Surrogate-model predictions

ML-r2SCAN gives interstitial S diffusion in BeO (P63mc) (wurtzite, charge -2) a migration barrier of 2.35 eV. surrogate r2SCAN predicts that C-site Ba with an adjacent C vacancy in charge state +2 in 3C-SiC has an energy barrier for diffusion (excluding formation) of 4.98 eV. ML-predicted HSE06 gives the -4 state of Cu_Y + V_Y complex in Y2O3 (Ia-3) (bixbyite) a migration barrier of 2.17 eV. estimated HSE06 predicts that the first-neighbour pair formed by O at an interstitial site and the C_O substitutional defect in α-Al2O3 (remark: shallow levels aren't counted) has a thermodynamic charge transition level (+6/+4) from the valence band of 0.3 eV. ML-HSE06 predicts that the Y-on-B substitution adjacent to Sr occupying one B site in cubic BAs has a neutral binding energy of 0.33 eV. ML-r2SCAN predicts that Ca migration by the interstitial mechanism in GaP (F-43m) (zinc-blende, charge +2) has a migration barrier of 1.47 eV. ML-HSE06 predicts that La atom at an interstitial site, q = +3 in YF3 (Pnma) (orthorhombic) has a kinetic barrier to long-range diffusion of 2.13 eV. estimated r2SCAN gives Re(i) carrying total charge +3 in La2O3 (P-3m1) (hexagonal) an energy barrier for diffusion (excluding formation) of 1.9 eV. ML-estimated HSE06 predicts that the N_i defect with Al at a site normally held by Hf as its nearest neighbour in HfZrO4 (Pc) (an ordered alloy) (remark: shallow levels aren't counted) has an energy of the 0/-1 transition above the valence band top of 2.97 eV. ML-predicted HSE06 predicts that an extra O atom between lattice sites adjacent to a single Y atom replacing Si in α-quartz SiO2 (remark: shallow levels aren't counted) has a 0/-1 level, VBM-referenced of 2.98 eV. estimated HSE06 predicts that a complex of Ta at a Zn site and a S vacancy in zinc-blende ZnS has a binding energy (positive if they attract) (Fermi level at mid-gap) of 0.37 eV. estimated HSE06 predicts that the nearest-neighbour configuration of one Li atom in place of a host Al atom and P on the N sublattice in wurtzite AlN (P63mc) has a binding energy (positive if they attract) (Li_Al(+1) + P_N(+3) → Li_Al–P_N(+4)) of 5.85 eV.